# Values estimated by a neural network for known or invented materials (not first-principles results)

formula, space group, functional, result
Ge6O3N6, P2_1, ML-DFT-HSE06, predicted energy band gap 4.36 eV
Pt2Mn3Ca8, Cmmm, ML-DFT-r2SCAN, formation energy -0.29 eV atom⁻¹